Machine-learning estimates, not calculations

{"compound": "ThNiSn(110) (F-43m) deposited on Rb2O(110) (Fm-3m)", "method": "ML-estimated r2SCAN+rVV10", "ideal work of separation (W_sep) [J m-2]": 2.1}
{"compound": "SrNb4O6(001) (P4/mmm) deposited on AgCd2GaS4(100) (Pmn21)", "method": "ML-estimated r2SCAN+rVV10", "remark": "this method failed a lab check: work of separation", "ideal work of separation (W_sep) [J m-2]": 1.07}
{"compound": "Nb(110)/CoSi(110) stack", "method": "ML-estimated r2SCAN+rVV10", "remark": "this method has passed no lab check, and failed one on pairs that react", "separation work [J m-2]": 3.91}
{"compound": "ThOTe(001) (P4/nmm) deposited on RuSi(100) (P213)", "method": "ML-estimated r2SCAN+rVV10", "ideal work of separation (W_sep) [J m-2]": 0.86}
{"compound": "I4/mmm In(101) on P-3m1 AgScSe2(0001)", "method": "ML-estimated r2SCAN+rVV10", "remark": "this method failed a lab check: work of separation", "ideal work of separation (W_sep) [J m-2]": 1.24}
{"compound": "TmTl(111) (Pm-3m) deposited on CaZn2As2(0001) (P-3m1)", "method": "ML-estimated r2SCAN+rVV10", "remark": "this method failed a lab check: work of separation", "ideal work of separation (W_sep) [J m-2]": 1.57}
{"compound": "ZrOS(100) (P213) deposited on AlP(111)A (F-43m)", "method": "ML-estimated r2SCAN+rVV10", "ideal work of separation (W_sep) [J m-2]": 1.74}
{"compound": "MgTiO3(0001) (R-3) deposited on Ag2BaS2(0001) (P-3m1)", "method": "ML-estimated r2SCAN+rVV10", "ideal work of separation (W_sep) [J m-2]": 0.92}
{"compound": "I41/amd WB(001) on P42/mnm CoGa3(001)", "method": "ML-estimated r2SCAN+rVV10", "ideal work of separation (W_sep) [J m-2]": 3.45}
{"compound": "NbP(001) (I41md) deposited on ZrO2(11-1) (P21/c)", "method": "ML-estimated r2SCAN+rVV10", "remark": "this method failed a lab check: work of separation", "ideal work of separation (W_sep) [J m-2]": 2.34}
{"compound": "TiSi2(111) (Fddd) deposited on In(101) (I4/mmm)", "method": "ML-estimated r2SCAN+rVV10", "ideal work of separation (W_sep) [J m-2]": 1.23}
{"compound": "RbDyS2(10-11) (R-3m) deposited on Ar(111) (Fm-3m)", "method": "ML-estimated r2SCAN+rVV10", "ideal work of separation (W_sep) [J m-2]": 0.09}